Surrogate-model predictions

crystal  space group  system  theory  remark  result
α-quartz SiO2  -  Li_Si-K_i complex  ML-HSE06  shallow levels aren't counted  ε(-1/-2) above the valence band maximum 3.94 eV
zinc-blende GaAs  F-43m  complex of beryllium in place of one gallium atom and interstitial hydrogen  ML-HSE06  -  binding energy (positive if they attract) (Fermi level at the valence band's top) 0.74 eV
rutile SnO2  P42/mnm  P_O substitution paired with a Li atom at an interstitial site  ML-HSE06  -  stabilization energy of the pair in P_O(-1) + Li_i(+1) → P_O–Li_i(0) 0.67 eV
CaF2  Fm-3m  H interstitial next to Cr at an interstitial site  ML-HSE06  -  energy released by the reaction Cr_i(+1) + H_i(-1) → Cr_i–H_i(0) 1.28 eV
diamond cubic Si  Fd-3m  cobalt atom at an interstitial site next to a fluorine atom at an interstitial site  surrogate HSE06  shallow levels aren't counted  transition level below conduction band (+2/0) 0.88 eV
β-Si3N4  P63/m  Ge on Si's site next to Te on N's site  estimated HSE06  -  charge-conserving binding energy for Ge_Si(-2) + Te_N(0) → Ge_Si–Te_N(-2) 1.66 eV
m-HfO2  -  complex of Nb at a site normally held by Hf and K at a site normally held by Hf at nearest-neighbour separation  ML-HSE06  -  binding energy of the +1 complex 0.36 eV
4H-SiC  -  vacancy-mediated In_C (V_C partner) with charge +1  surrogate r2SCAN  -  long-range migration barrier 5.13 eV
cubic In2O3  -  C on O's site next to Nb on In's site  surrogate HSE06  -  binding energy (positive if they attract) (Fermi level at the host's own trapped hole's level) -3.43 eV
beta-Ga2O3  C2/m  single Re atom replacing Ga paired with a single C atom replacing Ga at nearest-neighbour distance  estimated HSE06  -  energy lowering upon pairing, C_Ga(+1) + Re_Ga(+1) → C_Ga–Re_Ga(+2) 0.16 eV
α-Al2O3  -  nearest-neighbour pair of an interstitial O atom and an interstitial Cu atom  ML-HSE06  -  pair binding energy at total charge +2 0.39 eV
wurtzite ZnO  -  complex of Ag on the Zn site and a Ga_O substitution  ML-predicted HSE06  -  Fermi-level-dependent binding energy at the conduction band's bottom -0.17 eV
GaN  -  Ag atom at an interstitial site in charge state +2, wurtzite  estimated HSE06  -  migration barrier 0.85 eV
diamond  -  interstitial Nb atom [0]  ML-r2SCAN  -  migration barrier 3.1 eV
zinc-blende ZnS  -  Ag at a site normally held by Zn paired with a single O interstitial at nearest-neighbour distance  surrogate HSE06  -  binding energy when E_F lies at the valence band's top 0.44 eV
LaAlO3  R-3c  Au_int carrying total charge +1, rhombohedral  ML-r2SCAN  -  migration barrier 1.21 eV
hexagonal La2O3  P-3m1  complex of F at an O site and substitutional Te on the O sublattice  ML-predicted HSE06  shallow levels aren't counted  ε(+7/+5) − E_V 0.7 eV
HfZrO4  Pc  Ta_Zr-Zr_Hf pair, an ordered alloy  ML-HSE06  -  binding energy (positive if they attract) (between neutral defects) 0.1 eV
sinoite (Si2N2O)  -  complex of a Nb_Si substitution and a V_Si vacancy  ML-estimated HSE06  -  binding energy of the -4 complex 0.85 eV
alpha-quartz GeO2  -  K_Ge-S_O pair  surrogate HSE06  -  Fermi-level-dependent binding energy at the conduction band's bottom 0.89 eV
w-AlN  -  cadmium on the aluminum site beside substitutional arsenic on the nitrogen sublattice  ML-predicted HSE06  shallow levels aren't counted  transition level above valence band (+1/0) 1.44 eV
SiGe, ordered as zinc blende (the real alloy is random)  -  single C interstitial in the first coordination shell of the Ni interstitial  ML-estimated HSE06  -  binding energy (positive if they attract) (C_i(0) + Ni_i(0) → C_i–Ni_i(0)) 0.79 eV
zinc-blende GaP  F-43m  Ba substituting for Ga adjacent to a vacancy on the Ga sublattice  ML-HSE06  -  binding energy (positive if they attract) (Fermi level at the valence band's top) 2.04 eV
InGaZnO4  P2/m  nearest-neighbour pair of substitutional P on the Zn site and the Na-on-In substitution, an ordered alloy  surrogate HSE06  -  stabilization energy of the pair in Na_In(-1) + P_Zn(+3) → Na_In–P_Zn(+2) 1.33 eV